crystal & method & remark & result \\
\hline
β-Al0.5In0.25Ga1.25O3/β-Al1.5In0.5O3 on β-Ga2O3(−201) & an ML model of a dielectric-dependent hybrid with spin–orbit coupling & this method failed a lab check & VBM of β-Al0.5In0.25Ga1.25O3 relative to β-Al1.5In0.5O3 0.20 eV \\
LaGaO3/K0.5Ag0.5Ta0.25Sb0.75O3 heterojunction (substrate: La0.5Bi0.5Al0.25Sc0.75O3(001)) & an ML model of a dielectric-dependent hybrid with spin–orbit coupling & this method failed a lab check & VBM of LaGaO3 relative to K0.5Ag0.5Ta0.25Sb0.75O3 -0.12 eV \\
CaSnO3/KTa0.5Nb0.5O3 on BaTiO3(001) & an ML model of a dielectric-dependent hybrid with spin–orbit coupling & this method failed a lab check & VBM of CaSnO3 relative to KTa0.5Nb0.5O3 -0.69 eV \\
PbGeO3/Na0.5K0.5NbO3 heterojunction (substrate: PbHf0.75Ti0.25O3(001)) & an ML model of a dielectric-dependent hybrid with spin–orbit coupling & this method failed a lab check & VBM of PbGeO3 relative to K0.5Na0.5NbO3 0.61 eV \\
AgTaO3/SrSn0.75Zr0.25O3 heterojunction (substrate: Sr0.5Ca0.5Zr0.25Ti0.75O3(001)) & an ML model of a dielectric-dependent hybrid with spin–orbit coupling & this method failed a lab check & VBM of AgTaO3 relative to SrZr0.25Sn0.75O3 1.33 eV \\
NaSb0.75Ta0.25O3/CaTiO3 heterojunction (substrate: SrHf0.25Ti0.75O3(001)) & an ML model of a dielectric-dependent hybrid with spin–orbit coupling & this method failed a lab check & VBM of NaTa0.25Sb0.75O3 relative to CaTiO3 -0.74 eV \\
β-Al1.25In0.25Ga0.5O3/β-Ga0.5Al1.5O3 heterojunction (substrate: β-Al0.5In0.5GaO3(001)) & an ML model of a dielectric-dependent hybrid with spin–orbit coupling & this method failed a lab check & VBM of β-Al1.25In0.25Ga0.5O3 relative to β-Al1.5Ga0.5O3 0.08 eV \\
KTaO3/NaNbO3 heterojunction (substrate: PrScO3(001)) & an ML model of a dielectric-dependent hybrid with spin–orbit coupling & this method failed a lab check & VBM of KTaO3 relative to NaNbO3 -0.19 eV \\
Ca0.5Ba0.5HfO3/LaGa0.75Al0.25O3 heterojunction (substrate: K0.5Ag0.5Ta0.75Sb0.25O3(001)) & an ML model of a dielectric-dependent hybrid with spin–orbit coupling & this method failed a lab check & VBM of Ba0.5Ca0.5HfO3 relative to LaAl0.25Ga0.75O3 -0.49 eV \\
BaGe0.5Ti0.5O3/Na0.5K0.5NbO3 heterojunction (substrate: NdScO3(001)) & an ML model of a dielectric-dependent hybrid with spin–orbit coupling & this method failed a lab check & VBM of BaTi0.5Ge0.5O3 relative to K0.5Na0.5NbO3 0.03 eV \\
β-In0.25Al0.75GaO3/β-Al0.5In0.25Ga1.25O3 heterojunction (substrate: β-Al1.25Ga0.75O3(001)) & an ML model of a dielectric-dependent hybrid with spin–orbit coupling & this method failed a lab check & VBM of β-Al0.75In0.25GaO3 relative to β-Al0.5In0.25Ga1.25O3 -0.09 eV \\
LaAlO3/LaGaO3 heterojunction (substrate: LaScO3(001)) & an ML model of a dielectric-dependent hybrid with spin–orbit coupling & this method failed a lab check & VBM of LaAlO3 relative to LaGaO3 0.14 eV \\
β-Ga2O3/β-Ga0.75Al1.25O3 heterojunction (substrate: β-Ga2O3(−201)) & an ML model of a dielectric-dependent hybrid with spin–orbit coupling & this method failed a lab check & VBM of β-Ga2O3 relative to β-Al1.25Ga0.75O3 0.27 eV \\
β-Al0.75In0.5Ga0.75O3/β-AlIn0.25Ga0.75O3 on β-Al0.25Ga1.75O3(001) & an ML model of a dielectric-dependent hybrid with spin–orbit coupling & this method failed a lab check & VBM of β-Al0.75In0.5Ga0.75O3 relative to β-AlIn0.25Ga0.75O3 0.27 eV \\
AgNbO3/LaScO3 on PbHfO3(001) & an ML model of a dielectric-dependent hybrid with spin–orbit coupling & this method failed a lab check & VBM of AgNbO3 relative to LaScO3 0.88 eV \\
LaGa0.25Sc0.75O3/BaTiO3 on GdScO3(001) & an ML model of a dielectric-dependent hybrid with spin–orbit coupling & this method failed a lab check & VBM of LaGa0.25Sc0.75O3 relative to BaTiO3 -0.24 eV \\
β-In0.5Al1.5O3/β-Ga0.5Al1.5O3 heterojunction (substrate: β-AlGaO3(001)) & an ML model of a dielectric-dependent hybrid with spin–orbit coupling & this method failed a lab check & VBM of β-Al1.5In0.5O3 relative to β-Al1.5Ga0.5O3 0.16 eV \\
KSb0.25Nb0.75O3/Bi0.5Y0.5ScO3 heterojunction (substrate: SrTiO3(001)) & an ML model of a dielectric-dependent hybrid with spin–orbit coupling & this method failed a lab check & VBM of KNb0.75Sb0.25O3 relative to Y0.5Bi0.5ScO3 -1.33 eV \\
Ag0.5K0.5NbO3/PbZrO3 heterojunction (substrate: KTaO3(001)) & an ML model of a dielectric-dependent hybrid with spin–orbit coupling & this method failed a lab check & VBM of K0.5Ag0.5NbO3 relative to PbZrO3 -0.47 eV \\
Ca0.5Pb0.5Hf0.25Sn0.75O3/Ba0.5Sr0.5Zr0.25Ti0.75O3 heterojunction (substrate: LaScO3(001)) & an ML model of a dielectric-dependent hybrid with spin–orbit coupling & this method failed a lab check & VBM of Ca0.5Pb0.5Hf0.25Sn0.75O3 relative to Ba0.5Sr0.5Zr0.25Ti0.75O3 0.57 eV \\
PbSn0.25Hf0.75O3/KTaO3 heterojunction (substrate: PbHf0.25Sn0.75O3(001)) & an ML model of a dielectric-dependent hybrid with spin–orbit coupling & this method failed a lab check & VBM of PbHf0.75Sn0.25O3 relative to KTaO3 0.62 eV \\
Ag0.5K0.5TaO3/Bi0.5Y0.5ScO3 heterojunction (substrate: LaScO3(001)) & an ML model of a dielectric-dependent hybrid with spin–orbit coupling & this method failed a lab check & VBM of K0.5Ag0.5TaO3 relative to Y0.5Bi0.5ScO3 -0.58 eV \\
KNbO3/K0.5Ag0.5Ta0.25Nb0.75O3 heterojunction (substrate: SrTiO3(001)) & an ML model of a dielectric-dependent hybrid with spin–orbit coupling & this method failed a lab check & VBM of KNbO3 relative to K0.5Ag0.5Ta0.25Nb0.75O3 -0.43 eV \\
LaAlO3/LaY0.25Al0.75O3 heterojunction (substrate: La0.5Bi0.5Ga0.75In0.25O3(001)) & an ML model of a dielectric-dependent hybrid with spin–orbit coupling & this method failed a lab check & VBM of LaAlO3 relative to LaAl0.75Y0.25O3 0.09 eV \\
BaTi0.25Hf0.75O3/Ca0.5Sr0.5HfO3 heterojunction (substrate: PbHfO3(001)) & an ML model of a dielectric-dependent hybrid with spin–orbit coupling & this method failed a lab check & VBM of BaHf0.75Ti0.25O3 relative to Sr0.5Ca0.5HfO3 0.33 eV \\
LaScO3/SrSnO3 heterojunction (substrate: NaSbO3(001)) & an ML model of a dielectric-dependent hybrid with spin–orbit coupling & this method failed a lab check & VBM of LaScO3 relative to SrSnO3 0.90 eV \\
β-In0.5Ga1.5O3/β-Al0.25In0.5Ga1.25O3 on β-Al0.5In0.5GaO3(010) & an ML model of a dielectric-dependent hybrid with spin–orbit coupling & this method failed a lab check & VBM of β-In0.5Ga1.5O3 relative to β-Al0.25In0.5Ga1.25O3 -0.09 eV \\
KTaO3/YSc0.25In0.75O3 on SrTiO3(001) & an ML model of a dielectric-dependent hybrid with spin–orbit coupling & this method failed a lab check & VBM of KTaO3 relative to YSc0.25In0.75O3 -0.24 eV \\
β-Ga1.75Al0.25O3/β-AlYO3 heterojunction (substrate: β-Al0.5In0.25Ga1.25O3(−201)) & an ML model of a dielectric-dependent hybrid with spin–orbit coupling & this method failed a lab check & VBM of β-Al0.25Ga1.75O3 relative to β-AlYO3 0.17 eV \\
Bi0.5La0.5LuO3/PbSnO3 heterojunction (substrate: SrTiO3(001)) & an ML model of a dielectric-dependent hybrid with spin–orbit coupling & this method failed a lab check & VBM of La0.5Bi0.5LuO3 relative to PbSnO3 0.58 eV \\
LaScO3/Pb0.5Sr0.5HfO3 heterojunction (substrate: LaInO3(001)) & an ML model of a dielectric-dependent hybrid with spin–orbit coupling & this method failed a lab check & VBM of LaScO3 relative to Sr0.5Pb0.5HfO3 -0.71 eV \\
Ag0.5K0.5TaO3/Ba0.5Sr0.5Zr0.25Ti0.75O3 heterojunction (substrate: AgTaO3(001)) & an ML model of a dielectric-dependent hybrid with spin–orbit coupling & this method failed a lab check & VBM of K0.5Ag0.5TaO3 relative to Ba0.5Sr0.5Zr0.25Ti0.75O3 0.15 eV \\